{"formula": "Sr7Ga6CuAg6Pd2", "sg": "Cmc21, #36", "xc": "ML-DFT-r2SCAN", "ħω_p [eV]": 2.76}
{"formula": "Li2GdScBe2S6", "sg": "C2/c, #15", "xc": "ML-DFT-r2SCAN", "enthalpy of formation [eV atom⁻¹]": -1.70}
{"formula": "Ag(111) on NaTaO3(120)", "xc": "ML-r2SCAN+rVV10 with HSE06 band edges", "electron Schottky barrier [eV]": 0.12}
{"formula": "Cs2CuSb", "sg": "Cmcm", "xc": "ML-r2SCAN+rVV10", "hole effective mass mp* [m0]": 2.09}